Estimates, from a fitted model

For each compound: ML-estimated Poisson coefficient; ML-estimated formation enthalpy [eV/atom]; ML-estimated Debye temperature [K]; ML-estimated total thermal conductivity [W/(cm K)]; ML-estimated shear modulus [GPa]
TlBr3: 0.31 -0.58 104 0.0043 5.7
SbC2N10H3: 0.29 0.31 254 0.021 8.3
La7Rh2Ge5: 0.30 -0.92 216 0.011 28.2
Ba3Sb1.4725As0.02Bi0.4975Te0.01: 0.27 -1.16 151 0.0067 15.5
K8GeO6: 0.31 -1.66 295 0.014 14.7
La2.2Ho0.8NbO7: 0.27 -3.62 415 0.009 69
SnH16S3N7: 0.28 -0.13 298 0.018 8.6
Fe0.0015SiB0.0135C1.017: 0.17 -0.33 1086 1.8 182
Al2LiSn: 0.25 -0.18 359 0.30 32.5
La5Ge2N2: 0.29 -1.17 252 0.014 35.5
Bi0.94Sb0.06: 0.32 0.01 122 0.08 13.1
cubic Ce0.4La0.6 (Im-3m): 0.26 -0.04 133 0.080 13.3
OsI2O: 0.28 -0.47 150 0.024 19.6
KPrTiO4: 0.27 -3.27 452 0.020 58
La0.6Eu1.4O3: 0.29 -3.55 352 0.030 54
N0.01Sb0.99: 0.25 -0.02 205 0.16 22.7
Ti6Ca4B7N3: 0.18 -1.01 668 0.18 104
La2Ni3Ge5: 0.29 -0.71 334 0.16 53
Hf2AlC0.81N0.19: 0.20 -0.84 411 0.25 107